Estimated by a model fitted to DFT

Task: estimate the surrogate HSE06 result for a complex of Sr on the B site and a V_N vacancy in zinc-blende BN.
Answer: energy gain upon Sr_B(0) + v_N(+1) → Sr_B–v_N(+1) 4.41 eV

Q: What does ML-HSE06 give for a vacant Al site directly beside substitutional Ta on the Al site in α-Al2O3?
A: The fixed-charge binding energy for Ta_Al(+2) + v_Al(-1) → Ta_Al–v_Al(+1) is 1.95 eV.

Q: What does estimated HSE06 give for an interstitial Cl atom next to the Sn-on-Zn substitution in wurtzite ZnO?
A: The binding energy (positive if they attract) (Sn_Zn(+2) + Cl_i(+1) → Sn_Zn–Cl_i(+3)) is -1.05 eV.

Task: estimate the estimated HSE06 result for P replacing an O atom beside Al replacing a Zr atom in monoclinic ZrO2 in P21/c.
Answer: binding energy for Al_Zr(-1) + P_O(-1) → Al_Zr–P_O(-2) 0.56 eV

Q: What does ML-predicted HSE06 give for Be on the W site next to a Ti_W substitution in 2H-WSe2?
A: The binding energy associated with Be_W(-1) + Ti_W(-1) → Be_W–Ti_W(-2) is 0.23 eV.

Q: What does estimated HSE06 give for the Na_Be-Te_O pair in wurtzite BeO in P63mc?
A: The binding energy of the +3 complex is 4.24 eV.

Q: What does estimated HSE06 give for a complex of the Fe interstitial and substitutional N on the O site at nearest-neighbour separation in zircon, ZrSiO4?
A: The binding energy evaluated at the valence band's top is -3.28 eV.

Task: estimate the ML-HSE06 result for an iron atom occupying a silicon site next to a Zr_Si substitution in beta-Si3N4 in P63/m.
Answer: stabilization energy of the pair in Fe_Si(-1) + Zr_Si(0) → Fe_Si–Zr_Si(-1) 0.2 eV

Task: estimate the ML-HSE06 result for Be on Al's site next to Ti on Al's site in zinc-blende AlAs.
Answer: charge-neutral pair binding energy 1.4 eV

Q: What does ML-HSE06 give for Al on Sn's site next to Fe on Sn's site in rutile SnO2 in P42/mnm?
A: The binding energy with the Fermi level at mid-gap is 0.15 eV.

Q: What does ML-estimated HSE06 give for a nearest-neighbor pair of substitutional Ti on the Si sublattice and a Na_C substitution in 4H-SiC?
A: The energy gain upon Na_C(+2) + Ti_Si(0) → Na_C–Ti_Si(+2) is 1.08 eV.

Q: What does surrogate HSE06 give for the V_Ge-Cr_i pair in alpha-Ge?
A: The binding energy (positive if they attract) (v_Ge(-3) + Cr_i(+1) → v_Ge–Cr_i(-2)) is 2.58 eV.

Task: estimate the surrogate HSE06 result for the F_As-Mg_Ga complex in CuAu-I ordered InGaAs2 (an ordered alloy).
Answer: energy released by the reaction F_As(+2) + Mg_Ga(-1) → F_As–Mg_Ga(+1) 1.47 eV

Task: estimate the ML-HSE06 result for a nearest-neighbor pair of interstitial H and As replacing a N atom in wurtzite AlN in P63mc.
Answer: Fermi-level-dependent binding energy at the valence band's top -0.92 eV

Q: What does estimated HSE06 give for Al at a La site paired with interstitial C in hexagonal La2O3?
A: The binding energy of the pair in charge state +2 is 1.54 eV.

Q: What does ML-estimated HSE06 give for As at a Ga site paired with a vacant In site in crystalline InGaZnO4, with Ga and Zn ordered in rows?
A: The binding energy in the neutral charge state is 4.22 eV.

Q: What does estimated HSE06 give for Ni on the Si sublattice with the Ni interstitial as its nearest neighbour in c-Si?
A: The binding energy (Fermi level at the valence band's top) is 0.55 eV.

Q: What does estimated HSE06 give for a complex of a V_Si vacancy and a sodium atom at an interstitial site in α-quartz SiO2?
A: The binding energy of the -2 complex is 4.91 eV.

Q: What does ML-predicted HSE06 give for P on the In sublattice as a nearest neighbour of a single Zr atom replacing In in bixbyite In2O3?
A: The binding energy associated with P_In(0) + Zr_In(+1) → P_In–Zr_In(+1) is 0.39 eV.

Task: estimate the ML-estimated HSE06 result for a complex of Se on the Te sublattice and one S atom in place of a host Te atom at nearest-neighbour separation in zinc-blende ZnTe.
Answer: binding energy (positive if they attract) (Fermi level at the valence band's top) 0.07 eV

Task: estimate the ML-HSE06 result for the Mo_In-Mn_i complex in cubic InP in F-43m.
Answer: complex binding energy with E_F at the conduction band's bottom 0.92 eV

Task: estimate the ML-HSE06 result for a nearest-neighbor pair of Mo replacing a Ge atom and Ga substituting for Ge in rutile GeO2 in P42/mnm.
Answer: binding energy (Fermi level at the valence band's top) 0.75 eV

Q: What does ML-HSE06 give for In on Mg's site next to Ti on Mg's site in rock-salt MgO?
A: The stabilization energy of the pair in In_Mg(+1) + Ti_Mg(+1) → In_Mg–Ti_Mg(+2) is -0.4 eV.

Q: What does ML-estimated HSE06 give for a single O atom replacing S and a single Ga atom replacing S side by side in bulk 2H-WS2?
A: The binding energy (positive if they attract) (Fermi level at the valence band's top) is 0.32 eV.